ML-r2SCAN with HSE06 band edges gives the point defect As_Si in SiC (space group F-43m, no. 216) (in the growth that favours it most) (remark: further charges may be stable) a formation energy with Fermi level in mid gap of 1.05 eV. ML-r2SCAN+U gives Rb4Mn3F10 (space group I4/mmm, no. 139) a mean electron effective mass of 0.51 m_e. ML-DFT-r2SCAN gives SrCaU2O8 (space group R-3m, no. 166) a mean electron effective mass of 5.5 m_e. ML-DFT-r2SCAN gives a dilute Zr solute in Cr (space group Im-3m) a heat of solution from its element of 1.79 eV.